Estimates from a network trained on simulations for real and hypothetical materials (not calculations):

ML-r²SCAN on a learned potential's paths run on Ca12MgCu5 (Immm), Ca migration by the vacancy mechanism, path: the easiest finished: diffusion barrier = 0.39 eV